A fitted model's guesses for known or invented materials (not calculations):

According to ML-DFT (r2SCAN), the (021) surface of orthorhombic Ca2GaSi3 in Cmc2_1, orthorhombic has a vacuum work function of 3.48 eV. At the ML-r²SCAN+rVV10 level, the (110) surface of YPdGa3 in Pm-3m shows a vacuum work function of 4.12 eV. At the ML-r²SCAN+rVV10 level, the (01-12) surface of trigonal La2Au in P-3m1, trigonal shows a vacuum work function of 2.88 eV. At the ML-DFT (r2SCAN) level, the (100) surface of tetragonal Zr5Zn2In in I4/mmm, tetragonal shows a vacuum work function of 3.80 eV. According to ML-DFT (r2SCAN), the (121) surface of orthorhombic BaTaO3 in Pnma, orthorhombic has a vacuum work function of 2.61 eV. According to ML-DFT (r2SCAN), the (110) surface of orthorhombic HfCo2SrN in Cmcm, orthorhombic has a vacuum work function of 2.45 eV. At the ML-DFT (r2SCAN) level, the (021) surface of monoclinic Mg5In4GaSiPt5 in P2_1/c, monoclinic shows a vacuum work function of 3.97 eV. According to ML-DFT (r2SCAN), the (0001) surface of Zr13Zn3Au4C6 in P63/m has a vacuum work function of 4.02 eV.